Estimates, from a fitted model

Columns: ML-estimated fundamental gap [eV]; ML-estimated melting temperature [K]; ML-estimated formation energy [eV/atom]; ML-estimated rigidity modulus [GPa]; ML-estimated static dielectric constant
LaV0.04P0.96Se3S 2.1, 1186, -1.1, 16.7, 11
CdZnSi2As4 1.7, 1184, -0.23, 38.0, 13
EuTm2Bi3H3O10 2.7, 1283, -2.2, 36.3, 22
CdS0.47Te0.53 1.6, 1346, -0.61, 16.0, 10
Ca2ZnBa2(SO)2 3.4, 1659, -2.4, 35.3, 15
Zn2.73Al0.045In0.135N2 1.7, 1559, -0.18, 62, 15
ZnS0.18Se0.82 2.7, 1728, -0.9, 29.6, 9
Li0.58Cs1.42RuO3 0.9, 1158, -1.6, 17.4, 12
GaN0.89As0.11 2.4, 1983, -0.61, 103, 11
Li0.73Zn0.27Ge1.8Ga0.2N3 (space group Cmc2_1) 3.6, 1614, -0.49, 89, 9
Na0.5Sn0.2Ge0.8Pb1.75S4 2.0, 998, -0.59, 15.9, 34
Sr2NbFeO6 (space group P2_1/c) 2.1, 2118, -2.9, 79, 41
NaCuN 1.1, 966, -0.04, 29.3, 10
KCuHgGeTe4 0.69, 820, -0.36, 11.3, 17
Ba0.75Sr0.25NbNO2 2.0, 1756, -2.5, 85, 80
EuAsRe1.2Se0.8O8 2.2, 1059, -1.9, 27.0, 9
BaYb2MnO5 2.8, 1997, -3.2, 58, 21
Ba2MgSO6 5.7, 1593, -2.8, 57, 11
CaMgF4 11.4, 1347, -4.1, 35.6, 7.6
Cs2CuCl2.8F1.2 2.3, 722, -1.9, 7.6, 6.0
Ca3GaP3 1.4, 1589, -1.1, 34.4, 15
BaIn2SiSe6 2.4, 1242, -1.0, 17.2, 14
AlAsS4 2.7, 926, -0.58, 11.7, 7.9
Ba0.85Ca0.15O 4.2, 2050, -2.9, 39.0, 42